Pb4ZrTiO12 (Pmc21) was studied in ML-r2SCAN+rVV10, where its estimated bandgap energy equals 0.9 eV.